Estimates for ideal, clean interfaces

[ML-estimated r²SCAN+rVV10] Rh(111) on ReO3(110) (rhenium trioxide structure) (remark: this method has passed no lab check, and failed one on pairs that react): separation work = 0.88 J/m^2
[ML-estimated r²SCAN+rVV10] hexagonal niobium nitride (101̄0)/hexagonal palladium monotelluride (101̄0) junction: ideal work of separation (W_sep) = 0.42 J/m^2
[ML-estimated r²SCAN+rVV10] Pm-3m HoRh(111) on Fm-3m Pd(111): ideal work of separation (W_sep) = 3.75 J/m^2
[ML-estimated r²SCAN+rVV10] monoclinic Hf₂Te(001)/A15 Nb₃Au(100) junction: ideal work of separation (W_sep) = 2.19 J/m^2
[ML-estimated r²SCAN+rVV10] P6/mmm ScB2(10-11) on Fm-3m NbN(100): ideal work of separation (W_sep) = 2.32 J/m^2
[ML-estimated r²SCAN+rVV10] marcasite-type nickel diantimonide (110)/fcc copper(110) junction: ideal work of separation (W_sep) = 2.54 J/m^2
[ML-estimated r²SCAN+rVV10] cubic scandium dodecaboride (111)/cubic lanthanum nitride (100) junction (remark: this method failed a lab check: work of separation): ideal work of separation (W_sep) = 2.53 J/m^2
[ML-estimated r²SCAN+rVV10] rhombohedral barium hexafluorostannate (101̄0)/cubic sodium fluoride (100) junction: ideal work of separation (W_sep) = 0.3 J/m^2
[ML-estimated r²SCAN+rVV10] body-centered cubic tantalum(110)/tetragonal dizirconium silicide (211) junction: ideal work of separation (W_sep) = 4.34 J/m^2
[ML-estimated r²SCAN+rVV10] MAX-phase Zr₂InN(101̄0)/rhombohedral RbNdO₂(0001) junction (remark: this method failed a lab check: work of separation): ideal work of separation (W_sep) = 0.43 J/m^2
[ML-estimated r²SCAN+rVV10] Cr(110) on W-ended W2B(001) (CuAl2 structure) (remark: this method has passed no lab check, and failed one on pairs that react): separation work = 5.58 J/m^2
[ML-estimated r²SCAN+rVV10] P63/mmc AuSn(0001) on I4/mmm TaNi2(112): ideal work of separation (W_sep) = 3.2 J/m^2
[ML-estimated r²SCAN+rVV10] cubic titanium nitride (100)/hexagonal YGa₂(112̄0) junction: ideal work of separation (W_sep) = 1.38 J/m^2
[ML-estimated r²SCAN+rVV10] orthorhombic gadolinium scandate (001)/NaCl-type sodium iodide (110) junction: ideal work of separation (W_sep) = 0.48 J/m^2
[ML-estimated r²SCAN+rVV10] L12 trinickel silicide (110)/trigonal calcium magnesium nitride (0001) junction (remark: this method failed a lab check: work of separation): ideal work of separation (W_sep) = 2.12 J/m^2
[ML-estimated r²SCAN+rVV10] Fd-3m Fe3O4(100) on Fm-3m Co2MnGe(100): ideal work of separation (W_sep) = 3.08 J/m^2
[ML-estimated r²SCAN+rVV10] Ni(111) on MgB-ended MgB2(10−14) (aluminium diboride structure) (remark: this method has passed no lab check, and failed one on pairs that react): separation work = 3.34 J/m^2
[ML-estimated r²SCAN+rVV10] orthorhombic silicon diselenide (010)/orthorhombic antimony selenide (100) junction: ideal work of separation (W_sep) = 0.15 J/m^2
[ML-estimated r²SCAN+rVV10] tetragonal Y₂BiO₂(101)/rhombohedral Bi₂Te₂Se(0001) junction (remark: this method failed a lab check: work of separation): ideal work of separation (W_sep) = 0.68 J/m^2
[ML-estimated r²SCAN+rVV10] hexagonal gallium nitride (0001)B/rhombohedral AgScO₂(0001) junction: ideal work of separation (W_sep) = 2.87 J/m^2
[ML-estimated r²SCAN+rVV10] cubic iron rhodium (110)/orthorhombic TlAgTe(001) junction (remark: this method failed a lab check: work of separation): ideal work of separation (W_sep) = 1.63 J/m^2
[ML-estimated r²SCAN+rVV10] GdFeO3-type SRO(100)/monoclinic lanthanum tantalate (100) junction (remark: this method failed a lab check: work of separation): ideal work of separation (W_sep) = 1.92 J/m^2
[ML-estimated r²SCAN+rVV10] orthorhombic V₃B₄(001)/body-centered cubic tungsten(110) junction: ideal work of separation (W_sep) = 5.2 J/m^2
[ML-estimated r²SCAN+rVV10] orthorhombic platinum digermanide (101)/cubic tantalum nitride (100) junction: ideal work of separation (W_sep) = 2.22 J/m^2